Estimated by a model fitted to DFT

Crystal & Functional & Remark & Work of separation [J/m²] \\
\hline
AlP (110) on top of NaErS$_2$ (10$\bar{1}$1) & estimated r2SCAN+rVV10 & - & 0.75 \\
Sr$_2$Ta$_2$O$_7$ (010) on top of hexagonal Si$_3$N$_4$ (10$\bar{1}$0) & estimated r2SCAN+rVV10 & - & 1.77 \\
SrPd$_2$ (111) on top of B$_{13}$C$_2$ (0001) & estimated r2SCAN+rVV10 & - & 2.9 \\
P63/mmc La(0001) on R-3m Ba3Nb2O8(0001) & estimated r2SCAN+rVV10 & this method failed a lab check: work of separation & 0.74 \\
P63/mmc Ti2InN(0001) on C2/m NbSb2(10-1) & estimated r2SCAN+rVV10 & - & 2.76 \\
MgCu$_2$ (110) on top of Sb$_2$Se$_3$ (100) & estimated r2SCAN+rVV10 & this method failed a lab check: work of separation & 1.35 \\
Im-3m Ta(100) on Pnma NiGe(101) & estimated r2SCAN+rVV10 & - & 4.4 \\
NbRu (101) on top of Pt$_3$Si (11$\bar{1}$) & estimated r2SCAN+rVV10 & - & 4.41 \\
CaCrO$_4$ (101) on top of Li$_2$PdO$_2$ (001) & estimated r2SCAN+rVV10 & - & 0.94 \\
WP$_2$ (021) on top of Ru$_7$B$_3$ (10$\bar{1}$0) & estimated r2SCAN+rVV10 & - & 4.25 \\
Pm-3n Nb3Te(110) on Pm-3m Cu3Au(110) & estimated r2SCAN+rVV10 & - & 4.11 \\
Cr$_2$AlC (0001) on top of CaCO$_3$ (0001) & estimated r2SCAN+rVV10 & this method failed a lab check: work of separation & 1.32 \\
Ta$_2$Se (001) on top of BaSe (100) & estimated r2SCAN+rVV10 & this method failed a lab check: work of separation & 0.44 \\
LaZn (110) on top of δ-NbN (100) & estimated r2SCAN+rVV10 & - & 2.12 \\
LaPb$_3$ (100) on top of TaB$_2$ (10$\bar{1}$2) & estimated r2SCAN+rVV10 & - & 2.34 \\
WC (11$\bar{2}$0) on top of Mo$_5$Ge$_3$ (101) & estimated r2SCAN+rVV10 & - & 5.17 \\